Surrogate-model predictions

| Formula | Functional | Remark | Result |
|---|---|---|---|
| PbSe(100) with an YGe₃(010) overlayer | surrogate r2SCAN+rVV10 | this method failed a lab check: work of separation | separation work 1.39 J m⁻² |
| V₃Sb(110) with a PrCd(111) overlayer | surrogate r2SCAN+rVV10 | - | separation work 3.25 J m⁻² |
| Y₃Ge₅(010) with a LuMg(110) overlayer | surrogate r2SCAN+rVV10 | - | separation work 2.09 J m⁻² |
| Ca₄Bi₂O(001) with a NbRu(110) overlayer | surrogate r2SCAN+rVV10 | this method failed a lab check: work of separation | separation work 1.57 J m⁻² |
| Ca(111) bonded to CaWO₄(001) | surrogate r2SCAN+rVV10 | this method failed a lab check: a work of adhesion's change between two substrates | ideal work of separation (W_sep) 1.27 J m⁻² |
| Fm-3m ScB12(100) on Fm-3m LiCl(100) | surrogate r2SCAN+rVV10 | this method failed a lab check: work of separation | separation work 0.52 J m⁻² |
| ZnGeN₂(010) with an IrO₂(100) overlayer | surrogate r2SCAN+rVV10 | this method failed a lab check: work of separation | separation work 2.24 J m⁻² |
| NaBr(100) with a ZrRu(100) overlayer | surrogate r2SCAN+rVV10 | this method failed a lab check: work of separation | separation work 0.81 J m⁻² |
| Pt(001) on AlN(11−20) (wurtzite structure) | surrogate r2SCAN+rVV10 | this method failed its lab check | ideal work of separation (W_sep) 2.77 J m⁻² |
| TiGe₂(010) with a Mg(0001) overlayer | surrogate r2SCAN+rVV10 | - | separation work 1.45 J m⁻² |
| TiO₂(101) (P4₂/mnm) with a Pb(100) overlayer | surrogate r2SCAN+rVV10 | this method failed a lab check: work of separation | separation work 0.48 J m⁻² |
| P63/mmc Tl(0001) on Pnma TcP3(100) | surrogate r2SCAN+rVV10 | this method failed a lab check: work of separation | separation work 1.17 J m⁻² |
| P6/mmm La10Si8O3(10-10) on Pnnm FeSe2(001) | surrogate r2SCAN+rVV10 | this method failed a lab check: work of separation | separation work 1.93 J m⁻² |
| Fd-3m Lu2Sn2O7(110) on Fm-3m GeTe(110) | surrogate r2SCAN+rVV10 | - | separation work 0.66 J m⁻² |
| Co₂MnSi(111) with a LuIr₂(100) overlayer | surrogate r2SCAN+rVV10 | - | separation work 4.28 J m⁻² |
| C2/m TiO(201) on P213 CoSi(110) | surrogate r2SCAN+rVV10 | - | separation work 2.49 J m⁻² |